Rough figures, taken from calculations and perturbed at random

Calculations on the nearest-neighbour pair of Ca on the Zr sublattice and Ca on the Zr sublattice in m-ZrO2 with approximate HSE06 (remark: the host may rearrange around Ca_Zr–Ca_Zr(-1); the host may rearrange around Ca_Zr(0)) yield a binding energy (positive if they attract) (Ca_Zr(-1) + Ca_Zr(0) → Ca_Zr–Ca_Zr(-1)) of 1.31 eV. With approximate HSE06, we obtain for a complex of zinc on the copper site and zinc on the copper site in cuprite Cu2O a binding energy (positive if they attract) (Fermi level at the valence band's top) of -0.28 eV. Calculations on the first-neighbour pair formed by a vacant Zr site and the P-on-Si substitution in ZrSiO4 [I41/amd] with approximate HSE06 (remark: the host may rearrange around P_Si–v_Zr(+1); P_Si–v_Zr can rearrange into a lower defect; the host may rearrange around v_Zr(0)) yield an association energy for P_Si(+1) + v_Zr(0) → P_Si–v_Zr(+1) of 0.68 eV. Calculations on Sn migration by the interstitial mechanism in GeO2 [P42/mnm] (rutile, charge +2) with approximate HSE06 (remark: r2SCAN's barrier changed by -0.31 eV from the smaller supercell to the larger, so it may not be converged in the cell's size; In r2SCAN, at the highest saddle, a mostly filled level lies 0.25 eV above the host's conduction edge, so with that method's gap the defect may not hold this charge there) yield a migration barrier (within the (0 0 1) plane) of 2.87 eV. With approximate HSE06, we obtain for Y on Ca's site next to a vacancy of Ca in CaF2 [Fm-3m] (remark: the host may rearrange around Y_Ca–v_Ca(-3); at or just beyond a band edge in HSE06) a transition level above valence band (-1/-3) of 9.24 eV. Calculations on the O_P-O_P complex in zinc-blende GaP with approximate HSE06 (remark: the host may rearrange around O_P–O_P(0)) yield a location of ε(0/-2) above the valence band edge of 1.85 eV. Calculations on interstitial La [+3] in bixbyite Y2O3 with approximate r2SCAN yield a migration enthalpy (in all three dimensions) of 2.38 eV. With approximate HSE06, we obtain for a nearest-neighbor pair of gallium in place of one aluminum atom and a C_O substitution in α-Al2O3 a pair binding energy at total charge 0 of 0.52 eV. With approximate HSE06, we obtain for a complex of germanium on the carbon site and a tin atom occupying a carbon site in diamond (remark: Ge_C–Sn_C(+1) may not be converged; Ge_C–Sn_C(0) may not be converged) an energy of the +1/0 transition below the conduction band bottom of 4.16 eV. With approximate HSE06, we obtain for Nb on Hf's site next to Sr on Hf's site in monoclinic HfO2 a -1/-2 thermodynamic level (from VBM) of 4.5 eV. With approximate HSE06, we obtain for an aluminum atom occupying a gallium site paired with nitrogen substituting for oxygen in InGaZnO4 [P2/m] (an ordered alloy) an association energy for Al_Ga(0) + N_O(-1) → Al_Ga–N_O(-1) of -0.48 eV. With approximate HSE06, we obtain for B on N's site next to a vacancy of N in bulk hexagonal BN (remark: B_N–v_N(-2) has rearranged away from the named sites; B_N–v_N(-3) has rearranged away from the named sites; B_N–v_N(-3) may not be converged; at or just beyond a band edge in HSE06) a ε(-2/-3) measured down from the conduction band edge of -0.02 eV. Calculations on the Si_Ga-Zn_Ga pair in beta-Ga2O3 with approximate HSE06 yield a ε(+1/0) above the valence band maximum of 0.67 eV. With approximate HSE06, we obtain for As on N's site next to B on Ga's site in wurtzite GaN a fixed-charge binding energy (q = 0) of 1.22 eV. With approximate HSE06, we obtain for substitutional B on the Si site in the first coordination shell of B at a site normally held by Si in orthorhombic Si2N2O a complex binding energy, B_Si(-1) + B_Si(0) → B_Si–B_Si(-1) of 0.58 eV. Calculations on B_int in charge state +1 in Ge [Fd-3m] (diamond-cubic) with approximate r2SCAN yield a migration enthalpy (in all three dimensions) of 0.41 eV. Calculations on the P_Si-Ti_Hf complex in hafnon (HfSiO4) with approximate HSE06 yield a pair binding energy (P_Si(+1) + Ti_Hf(-2) → P_Si–Ti_Hf(-1)) of 1.06 eV. Calculations on Cu in interstitial configuration [+1] in La2O3 [P-3m1] (hexagonal) with approximate r2SCAN yield a migration barrier (within the (0 0 1) plane) of 0.16 eV. Calculations on a complex of the Si-on-C substitution and Ga at a site normally held by Si at nearest-neighbour separation in 4H-SiC [P63mc] with approximate HSE06 (remark: Ga_Si–Si_C(+1) can rearrange into a lower defect; Ga_Si–Si_C can rearrange into a lower defect) yield a binding energy (positive if they attract) (Ga_Si(0) + Si_C(+1) → Ga_Si–Si_C(+1)) of 1.21 eV. With approximate HSE06, we obtain for Ga on As's site next to Si on As's site in zinc-blende GaAs a complex binding energy for total charge -3 of -0.67 eV. Calculations on the V_N defect in the first coordination shell of the Ti-on-Si substitution in beta-Si3N4 [P63/m] with approximate HSE06 yield a binding energy for Ti_Si(0) + v_N(-1) → Ti_Si–v_N(-1) of 2.35 eV. Calculations on vacancy-mediated Sc_In (V_In partner) in the -3 charge state in In2O3 [Ia-3] (bixbyite) with approximate HSE06 yield a rate-limiting migration barrier (in all three dimensions) of 1.48 eV. With approximate HSE06, we obtain for a S_N substitution next to a Sc atom occupying an Al site in wurtzite AlN [P63mc] a binding energy associated with S_N(0) + Sc_Al(0) → S_N–Sc_Al(0) of 0.46 eV. With approximate HSE06, we obtain for fluorine replacing an oxygen atom next to tungsten at a hafnium site in Hf0.5Zr0.5O2 in hafnia's polar orthorhombic form, with Hf and Zr in alternate (001) planes (remark: some electrons of F_O–W_Hf(-5) may be the host's own; F_O–W_Hf(-5) may not be converged; some electrons of W_Hf(-4) may be the host's own) a fixed-charge binding energy for F_O(-1) + W_Hf(-4) → F_O–W_Hf(-5) of 0.94 eV. Calculations on the nearest-neighbour pair of a single C atom replacing As and substitutional C on the As site in zinc-blende AlAs with approximate HSE06 yield a binding energy of the neutral pair of -0.31 eV. Calculations on a complex of F substituting for O and substitutional Ga on the Zn sublattice in wurtzite ZnO [P63mc] with approximate HSE06 yield a binding energy at E_F = the conduction band's bottom of -0.57 eV. Calculations on boron replacing a silicon atom next to a copper interstitial in alpha-quartz SiO2 [P3221] with approximate HSE06 yield a defect-pair binding energy for B_Si(0) + Cu_i(+1) → B_Si–Cu_i(+1) of 2.36 eV.